Machine-learning estimates, not calculations

When the nearest-neighbour configuration of substitutional In on the Si site and Zr occupying one Hf site in hafnon, HfSiO4 is calculated with ML-HSE06 (remark: shallow levels aren't counted), the CBM-referenced depth of ε(0/-1) is 6.44 eV. We ran ML-estimated HSE06 on the N_Si-S_C complex in 3C-SiC (remark: shallow levels aren't counted) and found that its +2/+1 transition level relative to the CBM (downward) is 0.93 eV. We ran estimated HSE06 on P on the O sublattice paired with Li substituting for Mg at nearest-neighbour distance in rock-salt MgO (remark: shallow levels aren't counted) and found that its distance of the 0/-1 level below the conduction band is 3.69 eV. We ran estimated HSE06 on a single N interstitial next to Si occupying one N site in wurtzite AlN (P63mc) (remark: shallow levels aren't counted) and found that its ε(+4/+3) measured down from the conduction band edge is 4.57 eV. When the 1NN complex of Ag substituting for Al with a single N interstitial in α-Al2O3 (R-3c) is calculated with ML-predicted HSE06 (remark: shallow levels aren't counted), the transition level below conduction band (0/-1) is 5.6 eV. We ran ML-estimated HSE06 on a complex of a Cl atom occupying an O site and F on the O site in wurtzite BeO (remark: shallow levels aren't counted) and found that its transition level below conduction band (0/-2) is 1.37 eV. We ran surrogate HSE06 on a Li_Hf substitution beside substitutional Al on the Hf sublattice in o-HfO2 (Pca21) (remark: shallow levels aren't counted) and found that its CBM-referenced depth of ε(-1/-2) is 4.64 eV. When a Br_Se substitution next to an extra, interstitial lithium atom in sphalerite ZnSe is calculated with ML-HSE06 (remark: shallow levels aren't counted), the +2/0 transition level relative to the CBM (downward) is 0.09 eV. When a Cu interstitial beside Fe in place of one Ga atom in beta-Ga2O3 (C2/m) is calculated with ML-estimated HSE06 (remark: shallow levels aren't counted), the ε(+1/0) measured down from the conduction band edge is 1.03 eV. When the nearest-neighbour pair of Al substituting for In and substitutional Re on the Ga site in crystalline InGaZnO4, with Ga and Zn ordered in rows is calculated with ML-HSE06 (remark: shallow levels aren't counted), the transition level below conduction band (+2/+1) is 0.68 eV. We ran surrogate HSE06 on Al on Hf's site next to Ge on Zr's site in HfZrO4 (Pc) (an ordered alloy) (remark: shallow levels aren't counted) and found that its -1/-3 level below the conduction band minimum is 1.28 eV. When interstitial Mn next to interstitial N in baddeleyite (ZrO2) is calculated with surrogate HSE06 (remark: shallow levels aren't counted), the distance of the -2/-3 level below the conduction band is 0.2 eV. We ran estimated HSE06 on one Sc atom in place of a host Al atom with Na at a site normally held by Al as its nearest neighbour in rhombohedral LaAlO3 (remark: shallow levels aren't counted) and found that its +1/0 transition level relative to the CBM (downward) is 4.91 eV. When In on Zn's site next to interstitial vanadium (V, which isn't a vacancy) in wurtzite ZnO (P63mc) is calculated with ML-estimated HSE06 hybrid DFT (remark: shallow levels aren't counted), the (+3/+4) level's depth below the conduction band minimum is 1.79 eV. We ran estimated HSE06 on a complex of a Ti atom occupying a Ge site and an extra, interstitial Cr atom in hexagonal GeO2 (remark: shallow levels aren't counted) and found that its transition level below conduction band (+2/+1) is 2.43 eV. When the Cd_Ga-Y_Ga pair in wurtzite GaN is calculated with ML-estimated HSE06 (remark: shallow levels aren't counted), the transition level below conduction band (0/-1) is 2.7 eV.